Q: What does ML-r2SCAN+rVV10 with HSE06 band edges give for the Ti<sub>3</sub>C<sub>2</sub>Cl<sub>2</sub>/single-layer WSSe (Se side down) contact (remark: this method failed a lab check)?
A: The Schottky barrier to the conduction band is 1.3 eV.